A fitted model's guesses for materials that may not exist:

NdSc3Zr4O14 (space group R-3m, no. 166), H_{i} defect by an ML model of the study of a defect (r2SCAN, against HSE06's band edges) (remark: further charges may be stable) => ΔHf of the defect at EF = E_VBM + Eg/2 in its most favorable growth limit 0.66 eV
CaGeO3 (space group C2/c), interstitial H, in the growth that favours it most by ML-r2SCAN with HSE06 band edges (remark: further charges may be stable) => energy of defect formation with the Fermi level at the gap centre 0.36 eV
BaPdS2 (space group Cmcm, no. 63), Y_{Ba} defect, under the most favorable growth conditions for the defect by ML-r2SCAN+rVV10 with HSE06 band edges (remark: further charges may be stable) => energy of defect formation with the Fermi level at the gap centre 0.99 eV
MgCd3O4 (space group P-43m), In on Cd's site, in the growth that favours it most by ML-r2SCAN with HSE06 band edges (remark: further charges may be stable) => energy of defect formation with the Fermi level at the gap centre -1.41 eV